Surrogate-model predictions for real and hypothetical materials (not first-principles results)

C$_{14}$H$_{11}$ClO$_2$ (P$\bar{1}$)
functional: ML-r2SCAN+rVV10
formation energy: -0.14 eV/atom